Within ML-r2SCAN meta-GGA, YbFe6Ga6 (Immm) is found to have a Drude plasma frequency of 2.99 eV.
Interstitial N in Sc3GaN4 (Pmn21) was studied in ML-HSE06 hybrid DFT (remark: further charges may be stable), where its (+/0) CTL above the VBM equals 0.97 eV.